Calculated results with some random noise added

theta-aluminum oxide (C2/m, No. 12), nearest-neighbor Va_O–Hf_Al pair / approximate HSE06 hybrid DFT (remark: Hf_Al–v_O(+3) has rearranged away from the named sites) / (3+/+) CTL below the CBM: 3.49 eV
hafnia (Pca2_1, No. 29), nearest-neighbor Y_Hf–C_O pair / approximate HSE06 hybrid DFT (remark: the host may rearrange around C_O–Y_Hf(+5); C_O–Y_Hf(+5) may not be converged; the host may rearrange around C_O(+6); C_O(+6) may not be converged; the host may rearrange around Y_Hf(+1)) / binding energy (Fermi level at the host's own trapped hole's level, > 0 is attractive): 0.38 eV
ordered Hf0.5Zr0.5O2 (Pc, No. 7), nearest-neighbor Ti_Hf–C_O pair, an ordered alloy / approximate HSE06 hybrid DFT (remark: the host may rearrange around C_O–Ti_Hf(+4)) / (4+/2+) CTL above the VBM: 2.61 eV
m-zirconium dioxide, nearest-neighbor H_i–N_O pair / approximate HSE06 hybrid DFT / binding energy ((N_O-H_i)^{2-} from N_O^{-} + H_i^{-}, > 0 is attractive): -0.73 eV
β-gallium(III) oxide, nearest-neighbor O_i–O_i pair / approximate HSE06 hybrid DFT / binding energy ((O_i-O_i)^{2-} from O_i^{2-} + O_i^{0}, > 0 is attractive): 1.71 eV
4H-silicon carbide, nearest-neighbor Mg_Si–Be_Si pair / approximate HSE06 hybrid DFT (remark: at or just beyond a band edge in HSE06) / (+/0) CTL above the VBM: -0.14 eV